At the ML-r2SCAN level, the (112̄0) surface of AcHOS in P3m1, #156 shows a specific surface energy of 0.65 J/m².
At the ML-r2SCAN+U+rVV10 level, the (101) surface of FeI₄In₂ in I4̄2m, #121 shows a specific surface energy of 0.15 J/m².